Estimates for ideal, clean interfaces

## orthorhombic Hf3AlN (001) covered by rhombohedral Bi (0001)
surrogate r2SCAN+rVV10 results
work of separation: 1.4 J m-2

## α2-Ti3Al (20-21) covered by bcc Nb (110)
surrogate r2SCAN+rVV10 results
work of separation: 4 J m-2

## NiAl (110)/RuO2 (101) interface
surrogate r2SCAN+rVV10 results
remark: this method has passed no lab check, and failed one on pairs that react
work of separation: 2.96 J m-2

## trigonal GaPO4 (0001) covered by trigonal CaMg2Bi2 (10-11)
surrogate r2SCAN+rVV10 results
work of separation: 1.99 J m-2

## Cmcm NiB(111) on I-4 BAsO4(100)
surrogate r2SCAN+rVV10 results
remark: this method failed a lab check: work of separation
work of separation: 0.84 J m-2

## Zn (0001)/Mo2C (111) interface
surrogate r2SCAN+rVV10 results
remark: this method has passed no lab check, and failed one on pairs that react
work of separation: 2.63 J m-2

## cubic GaSb (110) covered by cubic SrMnO3 (110)
surrogate r2SCAN+rVV10 results
work of separation: 1.09 J m-2

## P3121 BaZnO2(10-10) on P63/mmc Al5C3N(0001)
surrogate r2SCAN+rVV10 results
work of separation: 1.82 J m-2